According to ML-r2SCAN, orthorhombic Lu3Al5BAuO11 (Aea2) has an energy difference between the first and second conduction bands of 0.4 eV. At the ML-r2SCAN level, Ca2(TaO4)F (P4/n) shows an energy difference between the first and second conduction bands of 0.1 eV. At the ML-r²SCAN+rVV10 level, orthorhombic YO(BrO3) (Pcca) shows an energy difference between the first and second conduction bands of 0.0 eV. According to ML-r²SCAN+rVV10, monoclinic C14H13Cl3O (P2_1) has an energy difference between the first and second conduction bands of 0.0 eV. According to ML-r²SCAN+rVV10, triclinic C6H8Cu2I2N2 (P-1) has an energy difference between the first and second conduction bands of 0.1 eV. According to ML-r2SCAN, monoclinic BiGa2InO6 (C2/c) has an energy difference between the first and second conduction bands of 0.8 eV. According to ML-r²SCAN+rVV10, monoclinic C10H12BrNO3Si (P2_1) has an energy difference between the first and second conduction bands of 0.0 eV. According to ML-r2SCAN, orthorhombic LiSbWSe3O3 (Cmc2_1) has an energy difference between the first and second conduction bands of 0.1 eV. According to ML-r²SCAN+rVV10, Tl3BTe4 (C2) has an energy difference between the first and second conduction bands of 0.6 eV. According to ML-r²SCAN+rVV10, orthorhombic AsPS4 (C222_1) has an energy difference between the first and second conduction bands of 0.1 eV. According to ML-r2SCAN, rhombohedral Pb4LaAs3O13 (R3m) has an energy difference between the first and second conduction bands of 0.3 eV. According to ML-r²SCAN+rVV10, orthorhombic B2H3Cl3GaN (Pnma) has an energy difference between the first and second conduction bands of 0.0 eV. At the ML-r²SCAN+rVV10 level, monoclinic C21H15F2PO (P2_1) shows an energy difference between the first and second conduction bands of 0.0 eV. According to ML-r2SCAN, triclinic CsC4N3 (P-1) has an energy difference between the first and second conduction bands of 0.0 eV. According to ML-r²SCAN+rVV10, orthorhombic BaGeTe2 (Pmc2_1) has an energy difference between the first and second conduction bands of 0.2 eV. At the ML-r²SCAN+rVV10 level, monoclinic CsTlSnBr6 (Cm) shows an energy difference between the first and second conduction bands of 2.3 eV. According to ML-r2SCAN, cubic Ba2GaTaO6 (Fm-3m) has an energy difference between the first and second conduction bands of 0.0 eV. At the ML-r2SCAN level, orthorhombic RaSnGa4O8 (Pnnm) shows an energy difference between the first and second conduction bands of 0.5 eV. According to ML-r2SCAN, orthorhombic Li8P2Se (Immm) has an energy difference between the first and second conduction bands of 1.1 eV. At the ML-r2SCAN level, monoclinic BaSrBi2O6 (P2_1) shows an energy difference between the first and second conduction bands of 0.2 eV. According to ML-r²SCAN+rVV10, Rb2CeS3 (Cmcm) has an energy difference between the first and second conduction bands of 0.0 eV. According to ML-r2SCAN, rhombohedral Sn5Mn3Ti2O15 (R3m) has an energy difference between the first and second conduction bands of 0.3 eV. At the ML-r2SCAN level, trigonal BaCaPH (P3m1) shows an energy difference between the first and second conduction bands of 1.4 eV. According to ML-r2SCAN, rhombohedral LiMgCoH6 (R3c) has an energy difference between the first and second conduction bands of 1.7 eV.